Estimates for ideal, clean interfaces

I4/mcm Mo5Ge3(101) on C2/m Pt3Si(110) / ML-estimated r²SCAN+rVV10 / ideal work of separation (W_sep): 3.52 J/m^2
cubic BaZrO3(100) covered by anti-ThCr2Si2-type Gd2BiO2(001) / ML-estimated r²SCAN+rVV10 (remark: this method failed a lab check: work of separation) / ideal work of separation (W_sep): 1.98 J/m^2
orthorhombic PbO(100) covered by tetragonal Pt3Ge(211) / ML-estimated r²SCAN+rVV10 (remark: this method failed a lab check: work of separation) / ideal work of separation (W_sep): 0.76 J/m^2
I41md NbP(001) on P21/m Nb2Se3(10-1) / ML-estimated r²SCAN+rVV10 / ideal work of separation (W_sep): 2.5 J/m^2